# ML estimates for materials that may not exist

We ran ML-DFT (r2SCAN) on tetragonal TiZrSrBaN<sub>4</sub> (P4mm, #99) and found that its bulk modulus B<sub>0</sub> is 115 GPa.
We ran ML-HSE06 + spin-orbit coupling on the In<sub>0.3125</sub>Ga<sub>0.6875</sub>As<sub>0.25</sub>Sb<sub>0.75</sub>–GaAs heterointerface grown on GaAs(001) (remark: this method failed a lab check) and found that its valence band offset (first layer relative to the second layer) is 1.1 eV.
When the Va<sub>P</sub><sup>0</sup> defect in tetragonal Hf<sub>2</sub>ScP<sub>2</sub> (P4/mbm, #127) (P-rich limit) is calculated with ML-DFT (r2SCAN), the formation energy is 4.3 eV.
When SrZnO2 (R-3m) is calculated with ML-DFT (r2SCAN), the m<sub>h</sub> is 2.1 m_0.
When rhombohedral Ce<sub>3</sub>LiY<sub>4</sub>Se<sub>8</sub> (R-3m, #166) is calculated with ML-r²SCAN+rVV10 (remark: without LO-TO splitting), the top zone-centre optical mode is 229 cm-1.
We ran ML-RPBE on the (100) facet of monoclinic Rh<sub>2</sub>Fe<sub>5</sub>Mn<sub>5</sub> (Cm, #8) and found that its N adsorption energy (RPBE) is -1.0 eV.
When orthorhombic Bi<sub>2</sub>CaCs<sub>3</sub> (Ibam, #72) is calculated with ML-r²SCAN+rVV10, the estimated E<sub>g</sub> is 0.0 eV.
We ran ML-hybrid DFT (HSE06) on the (0001) facet of rhombohedral PuLiO<sub>3</sub> (R-3, #148) (from the bulk band edges) and found that its VBM depth below vacuum is 6.5 eV.
When the Li<sub>Mg</sub> defect in tetragonal ScMg<sub>3</sub>N<sub>3</sub> (P4/mmm, #123) is calculated with an ML model of the study of a defect (r²SCAN, against HSE06's band edges, with one trapped carrier's self-interaction removed) (remark: further charges may be stable), the formation energy of the defect with the Fermi level at mid-gap, under growth conditions that favour it is 0.6 eV.
When orthorhombic Fe<sub>3</sub>MnSi<sub>6</sub> (Pbcn, #60) is calculated with ML-DFT (r2SCAN), the estimated E<sub>g</sub> is 0.0 eV.
When orthorhombic GaCu<sub>2</sub>SmSr<sub>2</sub>O<sub>7</sub> (Ima2, #46) is calculated with ML-r²SCAN+U (remark: 4f levels left out), the estimated E<sub>g</sub> is 1.2 eV.
We ran an ML model of a dielectric-dependent hybrid + spin-orbit coupling on NaNbO3/BiGa0.75In0.25O3 on AgNbO3(001) (remark: this method failed a lab check) and found that its valence band offset (first layer relative to the second layer) is -0.9 eV.